Source of all values: a machine-learned model estimating the named method's output, not calculations or measurements. Some random noise has been added.

The neutral-interstitial binding energy obtained with ML-HSE06 for Zr at an interstitial site bound to the vacancy-dopant cluster Te4V in diamond-cubic Ge (Fd-3m) is about 1.4 eV.
The ML-HSE06 result for the association energy for neutral pair from neutral constituents (positive = bound) of a Cu(Ga)-As(P) pair in 3C-GaP is 0.06 eV.
When Pt on Si(111) with substitutional Zn at the interface (remark: an idealized interface) is treated with ML-r²SCAN, the segregation energy (energy change on moving the dopant from inside the semiconductor to its most stable interface site) is about -1.86 eV.
Note that the ML-r²SCAN relaxed interfacial work of separation for an overlayer of Rh(001) on LiNbO3(11-20) with an amount of S equivalent to 1/4 ML at the buried interface (remark: not checked against measurements) is 0.1 J/m².
At the ML-HSE06 level, the pair binding energy (energy cost of separating the pair) for neutral pair from neutral constituents for a nearest-neighbor Fe(Al)–Li(i) pair in wurtzite AlN is about 1.43 eV.
For Ti_i–Pd_i in cadmium(II) telluride, the binding energy (positive if they attract) (between neutral defects) at the ML-HSE06 level of theory is about 1.7 eV.
Method: ML-HSE06; property: binding energy (positive if they attract) (between neutral defects); structure: a defect pair of the tungsten interstitial and the copper interstitial in θ-Al2O3 (C2/m, No. 12); value: about -0.03 eV.
With ML-HSE06, the neutral-interstitial binding energy for the defect in diamond cubic Si (Fd-3m, No. 227) made by adding Co at an interstitial site to the vacancy-centred P4V cluster is about 2.85 eV.
Checked the ML-r²SCAN dopant segregation energy for a single Ge atom replacing Si at an interface site in the Ni/Si(001) stack (remark: an idealized interface) and got about -0.54 eV.
The ML-r²SCAN value of the segregation energy per atom (most stable interface position minus a position inside the semiconductor) for the F_i defect sitting between the a-Sc0.6La0.4O1.5 film and the Si(001) surface (remark: an idealized interface; a learned potential made the glass) is about -1.56 eV.
The entry for Na(110) on TiO2-terminated SrTiO3(001) with Mg impurities at 1.3e15 cm⁻² where the two meet (remark: this method failed a lab check: a work of adhesion's change between two substrates) records the ML-r2SCAN+rVV10 relaxed adhesion energy (work per area to split the interface, minimized over which surface keeps the impurity) as about 0.74 J/m².
In the case of F substituting for Se adjacent to an adsorbed Ti atom in monolayer MoSe2 (remark: all defects neutral), the pair binding energy from ML-HSE06 is 3.4 eV.
Based on ML-HSE06, the association energy (neutral pair from neutral constituents, energy released on pairing) for Co on Mg's site next to Ti on Mg's site in MgO (Fm-3m) is estimated at 2.2 eV.
